Estimated by a model fitted to DFT

| Formula | Symmetry | System | Theory | Result |
|---|---|---|---|---|
| monoclinic HfO2 | - | interstitial Ni atom in the first coordination shell of Sn substituting for Hf | estimated HSE06 | association energy for Sn_Hf(0) + Ni_i(0) → Sn_Hf–Ni_i(0) 0.39 eV |
| 3C-SiC | F-43m | complex of P substituting for Si and a single Cu interstitial at nearest-neighbour separation | surrogate HSE06 | binding energy (positive if they attract) (P_Si(+1) + Cu_i(+1) → P_Si–Cu_i(+2)) -0.43 eV |